Q: What does ML-r2SCAN give for crystalline NbMgC$_{2}$ on a ZrO$_{2}$ substrate (remark: a learned potential made the glass; this method failed a lab check)?
A: The effective work function (EWF) is 3.7 eV.

Task: estimate the ML-r2SCAN result for crystalline TiV on amorphous HfSiO4 (remark: a learned potential made the glass; this method failed a lab check).
Answer: effective work function (EWF) 4.0 eV

Task: estimate the ML-r2SCAN result for crystalline Ta$_{3}$NbC$_{4}$ on an Al$_{2}$O$_{3}$ substrate (remark: a learned potential made the glass; this method failed a lab check).
Answer: effective work function (EWF) 3.9 eV

Task: estimate the ML-r2SCAN result for crystalline Zr$_{3}$ScN$_{4}$ on a HfSiO$_{4}$ substrate (remark: a learned potential made the glass; this method failed a lab check).
Answer: effective work function (EWF) 3.7 eV

Task: estimate the ML-r2SCAN result for Ta$_{3}$Ti on a HfO$_{2}$ substrate (remark: a learned potential made the glass; this method failed a lab check).
Answer: effective work function (EWF) 3.7 eV

Task: estimate the ML-r2SCAN result for crystalline Hf$_{3}$TaN$_{4}$ on a ZrO$_{2}$ substrate, with 7 O/nm² at the interface (remark: a learned potential made the glass; this method failed a lab check).
Answer: effective work function (EWF) 4.0 eV

Q: What does ML-r2SCAN give for crystalline Ru$_{3}$Os on a HfO$_{2}$ substrate (remark: a learned potential made the glass; this method failed a lab check)?
A: The effective work function (EWF) is 4.6 eV.

Task: estimate the ML-r2SCAN result for Cd3Si on amorphous HfO2 (remark: a learned potential made the glass; this method failed a lab check).
Answer: effective work function (EWF) 3.9 eV

Task: estimate the ML-r2SCAN result for crystalline ScW on a ZrO$_{2}$ substrate (remark: a learned potential made the glass; this method failed a lab check).
Answer: effective work function (EWF) 3.6 eV

Q: What does ML-r2SCAN give for crystalline Nb$_{3}$Ag on a ZrO$_{2}$ substrate (remark: a learned potential made the glass; this method failed a lab check)?
A: The effective work function (EWF) is 3.7 eV.

Q: What does ML-r2SCAN give for crystalline Nb3ZrN4 on amorphous ZrO2 with 7 O/nm² between them (remark: a learned potential made the glass; this method failed a lab check)?
A: The effective work function (EWF) is 4.7 eV.

Q: What does ML-r2SCAN give for Lu3Ba on amorphous Al2O3 (remark: a learned potential made the glass; this method failed a lab check)?
A: The effective work function (EWF) is 3.3 eV.

Task: estimate the ML-r2SCAN result for crystalline Pt$_{3}$TaN$_{4}$ on an Al$_{2}$O$_{3}$ substrate, with 2 O/nm² at the interface (remark: a learned potential made the glass; this method failed a lab check).
Answer: effective work function (EWF) 5.0 eV

Q: What does ML-r2SCAN give for W$_{3}$Mo on a ZrO$_{2}$ substrate, with 2 O/nm² at the interface (remark: a learned potential made the glass; this method failed a lab check)?
A: The effective work function (EWF) is 4.1 eV.

Q: What does ML-r2SCAN give for crystalline W$_{3}$Ta on an Al$_{2}$O$_{3}$ substrate (remark: a learned potential made the glass; this method failed a lab check)?
A: The effective work function (EWF) is 4.2 eV.

Task: estimate the ML-r2SCAN result for crystalline Nb$_{3}$Ti on an Al$_{2}$O$_{3}$ substrate (remark: a learned potential made the glass; this method failed a lab check).
Answer: effective work function (EWF) 3.9 eV

Task: estimate the ML-r2SCAN result for Au$_{3}$Ta on an Al$_{2}$O$_{3}$ substrate, with 4.5 O/nm² at the interface (remark: a learned potential made the glass; this method failed a lab check).
Answer: effective work function (EWF) 5.4 eV

Task: estimate the ML-r2SCAN result for largely disordered Cd3Ca on amorphous HfO2 (remark: a learned potential made the glass; this method failed a lab check).
Answer: effective work function (EWF) 3.4 eV

Task: estimate the ML-r2SCAN result for Ag$_{3}$In on a ZrO$_{2}$ substrate (remark: a learned potential made the glass; this method failed a lab check).
Answer: effective work function (EWF) 4.0 eV

Task: estimate the ML-r2SCAN result for Tl3Ta on amorphous Al2O3 (remark: a learned potential made the glass; this method failed a lab check).
Answer: effective work function (EWF) 3.9 eV

Q: What does ML-r2SCAN give for crystalline Ir$_{3}$Zr on a ZrO$_{2}$ substrate, with 7 O/nm² at the interface (remark: a learned potential made the glass; this method failed a lab check)?
A: The effective work function (EWF) is 4.9 eV.

Q: What does ML-r2SCAN give for largely disordered IrTi on an Al$_{2}$O$_{3}$ substrate (remark: a learned potential made the glass; this method failed a lab check)?
A: The effective work function (EWF) is 4.1 eV.

Q: What does ML-r2SCAN give for crystalline Ti$_{3}$TaN$_{4}$ on a HfO$_{2}$ substrate, with 4.5 O/nm² at the interface (remark: a learned potential made the glass; this method failed a lab check)?
A: The effective work function (EWF) is 4.9 eV.

Q: What does ML-r2SCAN give for Ta$_{3}$Pt on a ZrO$_{2}$ substrate (remark: a learned potential made the glass; this method failed a lab check)?
A: The effective work function (EWF) is 4.0 eV.